Machine-learning estimates, not calculations

- P63/mmc Ta2GaC(0001) on Fd-3m HfW2(111): surrogate r2SCAN+rVV10 interfacial work of separation 6.64 J m-2
- CaTi2O4(010) (Cmcm) deposited on GeO2(110) (P42/mnm): surrogate r2SCAN+rVV10 (remark: this method failed a lab check: work of separation) interfacial work of separation 1.89 J m-2
- P63/mcm Zr5Al3C(10-10) on P-3m1 PtSe2(0001): surrogate r2SCAN+rVV10 interfacial work of separation 1.54 J m-2
- Cd(10-10) (P63/mmc) deposited on Ti(0001) (P63/mmc): surrogate r2SCAN+rVV10 interfacial work of separation 2.75 J m-2
- R-3m Sb(0001) on P63/mmc Tm(0001): surrogate r2SCAN+rVV10 interfacial work of separation 1.77 J m-2
- R-3m CaGa2As2(10-14) on Cmm2 V2MoO8(010): surrogate r2SCAN+rVV10 interfacial work of separation 1.62 J m-2
- VIr3(100) (Pm-3m) deposited on Cu2CdSnS4(001) (I-42m): surrogate r2SCAN+rVV10 (remark: this method failed a lab check: work of separation) interfacial work of separation 2.98 J m-2
- HfRu(100) (Pm-3m) deposited on Sb(0001) (R-3m): surrogate r2SCAN+rVV10 interfacial work of separation 2.65 J m-2
- HoTe(100) (Fm-3m) deposited on YB12(100) (Fm-3m): surrogate r2SCAN+rVV10 interfacial work of separation 1.74 J m-2
- Cd(10-10) (P63/mmc) deposited on GaP(110) (F-43m): surrogate r2SCAN+rVV10 (remark: this method failed a lab check: work of separation) interfacial work of separation 0.85 J m-2
- ZnSnP2(101) (I-42d) deposited on Ga2O3(100) (C2/m): surrogate r2SCAN+rVV10 interfacial work of separation 0.39 J m-2
- TiRu(100) (Pm-3m) deposited on HgF2(110) (Fm-3m): surrogate r2SCAN+rVV10 (remark: this method failed a lab check: work of separation) interfacial work of separation 5.27 J m-2